Estimated by a model fitted to DFT

fluorite-type ThO<sub>2</sub> (111) covered by Hf (0001)
functional: estimated r2SCAN+rVV10
remark: this method failed a lab check: a work of adhesion's change between two substrates
interfacial cleavage energy: 1.64 J m⁻²

spinel-type MgGa<sub>2</sub>O<sub>4</sub> (001) covered by K (110)
functional: estimated r2SCAN+rVV10
remark: this method failed a lab check: a work of adhesion's change between two substrates
interfacial cleavage energy: 0.59 J m⁻²

CoGa<sub>3</sub> (001) on LaRh (010)
functional: estimated r2SCAN+rVV10
work of separation (WoS): 2.24 J m⁻²

Cmm2 V2MoO8(010) on F-43m AlP(110)
functional: estimated r2SCAN+rVV10
work of separation (WoS): 1.76 J m⁻²